Estimated by a model fitted to DFT

[ML-predicted r2SCAN+rVV10] orthorhombic Cu3Sn(100) with a cubic YIr2(111) overlayer: work of separation = 3.27 J/m²